Predictions of a model fitted to DFT for real and hypothetical materials:

Y₂Rh₂Sn (space group P4/mbm) by ML-r2SCAN => D(E_F) with spin-orbit interaction 0.619 per eV per atom
IrPt₃Sn₄ (space group P2/m) by ML-r2SCAN => D(E_F) with spin-orbit interaction 0.383 per eV per atom
Ta₃GeB₂Mo₁₃W₃ (space group P4/mbm) by ML-r2SCAN => D(E_F) with spin-orbit interaction 0.435 per eV per atom
Zn₆PdAu (space group R3̄m) by ML-r2SCAN => D(E_F) with spin-orbit interaction 0.240 per eV per atom
Sc₂Hf₂Mg₃ (space group C2/m) by ML-r2SCAN => D(E_F) with spin-orbit interaction 0.76 per eV per atom
HfPtRh₂ (space group P4/mmm) by ML-r2SCAN => D(E_F) with spin-orbit interaction 0.637 per eV per atom
ScNiSn (space group P63/mmc) by ML-r2SCAN => D(E_F) with spin-orbit interaction 0.467 per eV per atom
Al₂ZnRu₃ (space group P4/mmm) by ML-r2SCAN => D(E_F) with spin-orbit interaction 0.84 per eV per atom
Li2YCo6In (space group R-3m) by ML-r2SCAN => D(E_F) with spin-orbit interaction 0.641 per eV per atom
LaGe₃ (space group Pm3̄m) by ML-r2SCAN => D(E_F) with spin-orbit interaction 0.574 per eV per atom
Mg₃Ta₂N₄ (space group P2/m) by ML-r2SCAN => D(E_F) with spin-orbit interaction 0.175 per eV per atom
NbGeSe₃ (space group P1̄) by ML-r2SCAN+rVV10 => D(E_F) with spin-orbit interaction 0.275 per eV per atom
ScNb₂(P₂O₇)₃ (space group P2₁/c) by ML-r2SCAN => D(E_F) with spin-orbit interaction 0.138 per eV per atom
Pt₂Rh (space group I4/mmm) by ML-r2SCAN => D(E_F) with spin-orbit interaction 1.19 per eV per atom
Pt3Pd5 (space group Cmmm) by ML-r2SCAN => D(E_F) with spin-orbit interaction 1.57 per eV per atom
Sc₃IrCu (space group Cmcm) by ML-r2SCAN => D(E_F) with spin-orbit interaction 0.627 per eV per atom